Surrogate-model predictions

Q: What does ML-estimated HSE06 give for Ba on the Zr sublattice immediately neighbouring Ge occupying one Zr site in monoclinic ZrO2 (remark: shallow levels aren't counted)?
A: The position of the -2/-4 level above the VBM is 4.3 eV.

Task: estimate the surrogate HSE06 result for Fe_int in charge state +1 in Sc2O3 (bixbyite).
Answer: energy barrier for diffusion (excluding formation) 1.1 eV

Task: estimate the ML-estimated HSE06 result for mobile interstitial Sb, q = +1 in LiTaO3 (rhombohedral).
Answer: migration barrier 1.11 eV

Task: estimate the ML-predicted HSE06 result for substitutional scandium on the silicon sublattice paired with zirconium substituting for carbon in 4H-SiC.
Answer: energy gain upon Sc_Si(-1) + Zr_C(+2) → Sc_Si–Zr_C(+1) 1.75 eV

Q: What does ML-estimated HSE06 give for interstitial Hf, q = 0 in BAs (space group F-43m) (zinc-blende)?
A: The migration barrier is 2.01 eV.

Task: estimate the ML-HSE06 result for Ta atom at an interstitial site in the +2 charge state in CdTe (space group F-43m) (zinc-blende).
Answer: migration barrier 1.35 eV

Task: estimate the ML-predicted HSE06 result for a single K atom replacing Si immediately neighbouring Cl occupying one O site in hafnon (HfSiO4) (remark: shallow levels aren't counted).
Answer: position of the -1/-2 level above the VBM 2.71 eV

Task: estimate the surrogate HSE06 result for Y on Hf's site next to interstitial Li in HfO2 (space group Pca21).
Answer: binding energy of the complex formed via Y_Hf(-1) + Li_i(+1) → Y_Hf–Li_i(0) 0.27 eV

Task: estimate the surrogate HSE06 result for Zr at an Al site beside Li in place of one Al atom in α-Al2O3.
Answer: stabilization energy of the pair in Li_Al(+1) + Zr_Al(+1) → Li_Al–Zr_Al(+2) 0.08 eV

Q: What does surrogate HSE06 give for a Cd_Al substitution next to Y on the Al site in wurtzite AlN?
A: The binding energy (positive if they attract) (Cd_Al(0) + Y_Al(0) → Cd_Al–Y_Al(0)) is 0.08 eV.

Q: What does surrogate HSE06 give for the Mn interstitial in the 0 charge state in Y2O3 (bixbyite)?
A: The rate-limiting migration barrier is 0.75 eV.

Q: What does ML-predicted r2SCAN give for Ga_Rh–V_Rh pair in fcc Rh?
A: The energy barrier for diffusion (excluding formation) is 1.69 eV.

Task: estimate the estimated HSE06 result for a complex of Be on the Zn site and Fe on the Zn site in zinc-blende ZnSe (space group F-43m).
Answer: pair binding energy for a Fermi level at the valence band's top 0.09 eV

Task: estimate the ML-HSE06 result for a single N atom replacing Sb and Ge on the Ga sublattice on neighbouring sites in GaSb-I.
Answer: binding energy (positive if they attract) (between neutral defects) 0.12 eV

Task: estimate the ML-predicted HSE06 result for Ga on the In site paired with interstitial H in zinc-blende InP (remark: shallow levels aren't counted).
Answer: transition level for +1/-1 relative to the VBM 1.33 eV

Task: estimate the ML-predicted HSE06 result for the B_Ga-Ta_Ga complex in β-Ga2O3 (remark: shallow levels aren't counted).
Answer: +1/0 level, VBM-referenced 3.83 eV